Calculated results with some random noise added

At the approximate HSE06 level, the Ga_Zr-La_Zr pair in monoclinic ZrO2 (P21/c) (remark: the host may rearrange around Ga_Zr–La_Zr(0)) shows a defect-pair binding energy for Ga_Zr(0) + La_Zr(0) → Ga_Zr–La_Zr(0) of 2 eV. According to approximate HSE06, Si on C's site next to Ti on Si's site in 4H-SiC (P63mc) has a binding energy (positive if they attract) (Fermi level at the valence band's top) of 0.79 eV. At the approximate HSE06 level, Ca on Hf's site next to W on Hf's site in monoclinic HfO2 (remark: the host may rearrange around Ca_Hf–W_Hf(+3); the host may rearrange around Ca_Hf(0)) shows a pair binding energy (Ca_Hf(0) + W_Hf(+2) + h⁺ → Ca_Hf–W_Hf(+3)) of 0.57 eV. At the approximate HSE06 level, Zn on Ga's site next to a vacancy of Ga in zinc-blende GaAs (remark: Zn_Ga–v_Ga can rearrange into a lower defect) shows a thermodynamic charge transition level (-2/-3) from the valence band of 0.5 eV. According to approximate HSE06, a single B vacancy paired with the N vacancy at nearest-neighbour distance in cubic BN has a transition level above valence band (0/-1) of 2.09 eV. At the approximate HSE06 level, C substituting for Si and Bi at a site normally held by Si on neighbouring sites in Si-I shows a binding energy (positive if they attract) (Fermi level at mid-gap) of -0.19 eV. At the approximate HSE06 level, Al at a Ga site paired with an O atom occupying a N site in wurtzite GaN (P63mc) shows a binding energy for all-neutral constituents of 0.08 eV. At the approximate HSE06 level, a complex of Zr substituting for Ga and the O vacancy in monoclinic Ga2O3 (remark: at or just beyond a band edge in HSE06) shows a transition level above valence band (0/-1) of 4.57 eV. According to approximate HSE06, a Sb atom occupying a Si site next to a H interstitial in zinc-blende SiGe (an ordered alloy) (remark: Sb_Si–H_i(0) can rearrange into a lower defect; Sb_Si–H_i can rearrange into a lower defect) has a +2/0 level, VBM-referenced of -0.04 eV. At the approximate r2SCAN level, the N interstitial in fcc Au shows a migration barrier (in all three dimensions) of 0.33 eV. According to approximate HSE06, a complex of a magnesium atom occupying a carbon site and oxygen replacing a carbon atom in C (Fd-3m) has a binding energy of the pair in charge state -1 of 5.96 eV. At the approximate HSE06 level, one Mg atom in place of a host Hf atom and the Y-on-Hf substitution side by side in Hf0.5Zr0.5O2 in hafnia's polar orthorhombic form, with Hf and Zr in alternate (001) planes (remark: Mg_Hf–Y_Hf can rearrange into a lower defect; the host may rearrange around Mg_Hf(0)) shows an association energy for Mg_Hf(0) + Y_Hf(-1) → Mg_Hf–Y_Hf(-1) of 1.29 eV. At the approximate HSE06 level, La at a site normally held by Sr immediately neighbouring Nb at a site normally held by Ti in tetragonal SrTiO3 (I4/mcm) (remark: sensitive to the host's soft mode; the perfect host can distort, which the reference lacks) shows a pair binding energy at total charge +2 of -0.02 eV. At the approximate HSE06 level, C on the N sublattice as a nearest neighbour of Li substituting for Al in wurtzite AlN (remark: C_N–Li_Al can rearrange into a lower defect) shows a binding energy (positive if they attract) (C_N(-1) + Li_Al(-2) → C_N–Li_Al(-3)) of -1.64 eV. At the approximate HSE06 level, the F_O-F_O complex in rhombohedral LaAlO3 shows a binding energy for all-neutral constituents of -0.56 eV. At the approximate HSE06 level, a nearest-neighbor pair of gallium substituting for aluminum and chlorine at an oxygen site in α-Al2O3 shows a E_B (neutral) of 1.52 eV. According to approximate HSE06, substitutional N on the O sublattice paired with N replacing an O atom in orthorhombic Si2N2O has a binding energy (positive if they attract) (N_O(0) + N_O(0) → N_O–N_O(0)) of 0.72 eV. At the approximate HSE06 level, the nearest-neighbour configuration of Si at a site normally held by Ga and the Zn monovacancy in crystalline InGaZnO4, with Ga and Zn ordered in rows (remark: the host may rearrange around Si_Ga–v_Zn(+2); a lower state of Si_Ga–v_Zn(+2) may be missing) shows a ε(+2/-1) − E_V of 0.67 eV. According to approximate HSE06, a Si_Ge substitution paired with a vacant germanium site in germanium has an energy released by the reaction Si_Ge(0) + v_Ge(0) → Si_Ge–v_Ge(0) of -0.15 eV. According to approximate r2SCAN, migration of interstitial platinum in ZnSe (F-43m) (zinc-blende, charge 0) has an energy barrier for diffusion (excluding formation) (in all three dimensions) of 0.72 eV. According to approximate HSE06, the nearest-neighbour pair of one P atom in place of a host Si atom and an empty Si lattice site in hafnon, HfSiO4 (remark: P_Si–v_Si can rearrange into a lower defect; v_Si(0) can rearrange into a lower defect; v_Si can rearrange into a lower defect) has a binding energy (positive if they attract) (between neutral defects) of 4.45 eV. According to approximate HSE06, the C_O-F_i complex in bixbyite In2O3 (remark: C_O–F_i(+3) can rearrange into a lower defect; C_O–F_i(+3) may not be converged; C_O–F_i(+2) can rearrange into a lower defect) has a transition level above valence band (+3/+2) of 2.65 eV. At the approximate r2SCAN level, substitutional Fe on the Y sublattice diffusing with a Y vacancy, q = -3 in Y2O3 (Ia-3) (bixbyite, unpaired electrons: 5) shows an activation energy for migration (in all three dimensions) of 2.86 eV. According to approximate HSE06, the V_O defect immediately neighbouring the Al_Ti substitutional defect in rutile TiO2 (remark: sensitive to the host's soft mode) has a binding energy associated with Al_Ti(-1) + v_O(+2) → Al_Ti–v_O(+1) of 0.35 eV.